{"compound": "SNiO3", "space_group": "P21/c", "system": "(111) surface", "method": "ML-r²SCAN", "surface energy γ [J/m^2]": 0.4}
{"compound": "Co3ScTi2", "space_group": "No. 123", "system": "(110) slab", "method": "ML-r²SCAN", "surface energy γ [J/m^2]": 2.1}
{"compound": "Al3Be3Mn2Nb6V2", "space_group": "No. 12", "system": "(001) slab", "method": "ML-r²SCAN", "surface energy γ [J/m^2]": 2.4}
{"compound": "CsY(TeO3)2", "space_group": "Pnma", "system": "(001) surface", "method": "ML-r²SCAN", "surface energy γ [J/m^2]": 0.2}
{"compound": "Cs2SrHgBi2", "space_group": "Pmc21", "system": "(010) surface", "method": "ML-r²SCAN", "surface energy γ [J/m^2]": 0.2}
{"compound": "Y2AlN3", "space_group": "Pnma", "system": "(102) surface", "method": "ML-r²SCAN", "surface energy γ [J/m^2]": 1.5}
{"compound": "Mn3S8", "space_group": "No. 148", "system": "(02-21) slab", "method": "ML-r2SCAN+rVV10", "surface energy γ [J/m^2]": 0.6}
{"compound": "ClH3Si", "space_group": "No. 4", "system": "(10-1) slab", "method": "ML-r2SCAN+rVV10", "surface energy γ [J/m^2]": 0.1}
{"compound": "Co5Hf3N3", "space_group": "No. 38", "system": "(010) slab", "method": "ML-r2SCAN+rVV10", "surface energy γ [J/m^2]": 2.4}
{"compound": "GeP2Zn", "space_group": "No. 122", "system": "(001) slab", "method": "ML-r2SCAN+rVV10", "surface energy γ [J/m^2]": 1.1}
{"compound": "ZnPt3Ga3", "space_group": "R-3", "system": "(2-1-13) surface", "method": "ML-r²SCAN", "surface energy γ [J/m^2]": 1.2}
{"compound": "HfMgS2", "space_group": "No. 194", "system": "(11-24) slab", "method": "ML-r²SCAN", "surface energy γ [J/m^2]": 1.2}
{"compound": "AgGaLiS4Sr", "space_group": "No. 82", "system": "(100) slab", "method": "ML-r2SCAN+rVV10", "surface energy γ [J/m^2]": 0.6}
{"compound": "C4Sc3Si4Zr", "space_group": "No. 25", "system": "(101) slab", "method": "ML-r²SCAN", "surface energy γ [J/m^2]": 1.6}
{"compound": "Ba2H3I", "space_group": "P-3m1", "system": "(0001) surface", "method": "ML-r2SCAN+rVV10", "surface energy γ [J/m^2]": 0.4}
{"compound": "Ca2GeN4Pb", "space_group": "No. 121", "system": "(101) slab", "method": "ML-r²SCAN", "surface energy γ [J/m^2]": 1.0}